# Neural-network predictions

[ML-r²SCAN] CoInP₂Se₂ (P-1): mean longitudinal optical phonon energy = 18.6 meV
[ML-r²SCAN] SrIn2SnO6 (R3): mean longitudinal optical phonon energy = 63.6 meV
[ML-r²SCAN] ClF₂₈Li₇Na₃NpSi₃ (R3m): mean longitudinal optical phonon energy = 52.7 meV
[ML-r²SCAN] Zn4BeO5 (R-3m): mean longitudinal optical phonon energy = 68.8 meV
[ML-r2SCAN+rVV10 and r2SCAN] BiS₃Sc (R3m): mean longitudinal optical phonon energy = 33.2 meV
[ML-r²SCAN] O₅S₂Y₂Zr₂ (I4/mmm): mean longitudinal optical phonon energy = 64.9 meV
[ML-r2SCAN+rVV10 and r2SCAN] Sc2OS2 (P-1): mean longitudinal optical phonon energy = 55.2 meV
[ML-r²SCAN] FOY (R-3m): mean longitudinal optical phonon energy = 67.0 meV
[ML-r2SCAN+rVV10 and r2SCAN] Br₂KLi (Pc): mean longitudinal optical phonon energy = 24.2 meV
[ML-r²SCAN] F₆InLiZn (P-31c): mean longitudinal optical phonon energy = 52.6 meV
[ML-r²SCAN] CrO₇₂W₅Y₃₆ (P-1): mean longitudinal optical phonon energy = 67.0 meV
[ML-r²SCAN] Cd2(CO3)F2 (Pbcn): mean longitudinal optical phonon energy = 42.1 meV
[ML-r²SCAN] BO₉TeY₃ (P6₃): mean longitudinal optical phonon energy = 65.4 meV
[ML-r2SCAN+rVV10 and r2SCAN] BeMgTe₂ (P6₃mc): mean longitudinal optical phonon energy = 43.4 meV
[ML-r2SCAN+rVV10 and r2SCAN] Ge₆H₇LiO₅ (P2₁/c): mean longitudinal optical phonon energy = 53.3 meV
[ML-r2SCAN+rVV10 and r2SCAN] TlTbO2 (Pm-3m): mean longitudinal optical phonon energy = 45.2 meV
[ML-r²SCAN] Cd2OSe (Cm): mean longitudinal optical phonon energy = 35.5 meV
[ML-r²SCAN] ZrTiCo2O7 (P1): mean longitudinal optical phonon energy = 68.7 meV
[ML-r²SCAN] Cu₂MgS₄Si (I-42m): mean longitudinal optical phonon energy = 48.0 meV
[ML-r²SCAN] SrPtO3 (Cmcm): mean longitudinal optical phonon energy = 52.3 meV
[ML-r2SCAN+rVV10 and r2SCAN] AsInTe₃ (P2₁/c): mean longitudinal optical phonon energy = 14.6 meV
[ML-r²SCAN] AlBaO₅V (P-1): mean longitudinal optical phonon energy = 54.0 meV
[ML-r²SCAN] Ba₂InNaO₄ (P4/mmm): mean longitudinal optical phonon energy = 43.0 meV
[ML-r²SCAN] Ca3Al2N4 (C2/c): mean longitudinal optical phonon energy = 64.4 meV
[ML-r²SCAN] FO₃SeYb (P1): mean longitudinal optical phonon energy = 49.6 meV
[ML-r2SCAN+rVV10 and r2SCAN] Ag₂MgSe₄Sn (I-42m): mean longitudinal optical phonon energy = 26.4 meV
[ML-r²SCAN] SrCaPt2O6 (Pmc21): mean longitudinal optical phonon energy = 47.4 meV
[ML-r²SCAN] ClNa (F-43m): mean longitudinal optical phonon energy = 34.6 meV
[ML-r2SCAN+rVV10 and r2SCAN] Si₃Sn (Pbcm): mean longitudinal optical phonon energy = 23.3 meV
[ML-r²SCAN] Ca2GaIrO5 (Ima2): mean longitudinal optical phonon energy = 55.4 meV
[ML-r²SCAN] Er₃NdS₆ (Pmn2₁): mean longitudinal optical phonon energy = 36.0 meV
[ML-r²SCAN] H₆Mg₃N₂O₁₀ (Cm): mean longitudinal optical phonon energy = 65.3 meV